Sr0.5Pb0.5Zr0.25Sn0.75O3/CaSnO3 on BaSn0.5Ge0.5O3(001) by an ML model of a dielectric-dependent hybrid+SOC (remark: this method failed a lab check) => electron barrier from the first layer into the second -0.8 eV
orthorhombic Y3Co2Si7 (yttrium cobalt silicide) (Cmmm), (010) surface plane by ML-DFT-r2SCAN => work function 4.4 eV
BiSbO4 (C2/c), Sn on Bi's site by ML-DFT-HSE06 (remark: further charges may be stable) => transition level above valence band (0/-1) 2.3 eV
amorphous Ge-S-Nb (36 at.% S and 23 at.% Nb, balance Ge) by ML-r2SCAN+rVV10 (remark: a learned potential made the glass) => Young's modulus 64 GPa
Zn0.4375Mg0.5625S0.3125Se0.6875/Al0.5Ga0.5As0.6875Sb0.3125 on GaAs(001) by ML-HSE06+SOC (remark: this method failed a lab check) => hole barrier from the first layer into the second -1.9 eV
ML ZrS3 contacted by CoSi2(111) by ML-r2SCAN+rVV10 with HSE06 band edges (remark: this method failed a lab check) => electron barrier 0.4 eV
triclinic Cu2GeSTe3Zn (P1), interchange of one Te atom and one Ge atom, charge: 0 by ML-r2SCAN+rVV10 => energy to exchange two nearby atoms 2.8 eV
cubic HgCd3S4 (mercury cadmium sulfide) (P-43m), B interstitial by an ML model of the study of a defect (r2SCAN+rVV10, against HSE06's band edges) (remark: further charges may be stable) => defect's formation energy in mid-gap, under the growth that favours it 1.7 eV
LiRhH3 (Pm-3m), (110) surface by ML-DFT-r2SCAN => work function 3.9 eV
trigonal NaAgCdS2 (sodium silver cadmium sulfide) (P3m1), (10-12) surface plane by ML-DFT-r2SCAN => ionization potential 4.9 eV
orthorhombic ZrRhSi2 (zirconium rhodium silicide) (Pnma), (012) surface plane by ML-DFT-r2SCAN => work function 4.2 eV
PtCoO2(0001)/Zn2SnO4(100) [spinel (110)] by ML-r2SCAN+rVV10 (remark: this method failed a lab check) => work of separation 3.0 J/m²
Lu15V2Cr4Te15Pd12 (Pmmm), (111) surface by ML-DFT-r2SCAN => surface energy 1.0 J/m²
tetragonal Ba2O2Se2Sn (I4/mmm) by ML-r2SCAN+rVV10 => estimated band gap 0.4 eV
amorphous As-Bi (24 at.% Bi, balance As) by ML-r2SCAN+rVV10 (remark: a learned potential made the glass) => density 6.1 g/cm³
Ga6Te5Se (P-1), (1-21) surface, from the bulk band edges by ML-DFT-HSE06 => ionization potential 5.3 eV